Calculated results with some random noise added

crystal & space group & system & functional & result \\
\hline
Hf0.5Zr0.5O2 in hafnia's polar orthorhombic form, with Hf and Zr in alternate (001) planes & - & La on the Zr sublattice adjacent to a vacant O site & approximate HSE06 & charge transition level (0/-1) below the conduction band minimum 0.55 eV \\
α-quartz SiO2 & P3221 & nearest-neighbor pair of a vacant oxygen site and fluorine at an oxygen site & approximate HSE06 & CBM-referenced depth of ε(+1/0) 2.58 eV \\